{"formula": "Na2Ca3F8", "sg": "R-3m", "xc": "ML-HSE06", "remark": "without LO-TO splitting", "maximum zone-center phonon frequency (no LO-TO splitting) [cm-1]": 440}
{"formula": "amorphous Si59Al41 oxynitride with 55% N", "xc": "ML-r²SCAN+rVV10", "remark": "a learned potential made the glass", "energy of formation ΔEf [eV atom⁻¹]": -1.96}
{"formula": "hexagonal Nb3Se4 (10-10) contact on tetragonal LaSF (001)", "xc": "ML-r²SCAN+rVV10 with HSE06 band edges", "remark": "this method failed a lab check", "electron Schottky barrier [eV]": -0.15}
{"formula": "amorphous Ga5Se83Te12", "xc": "ML-r²SCAN+rVV10", "remark": "a learned potential made the glass", "elastic modulus [GPa]": 14.1}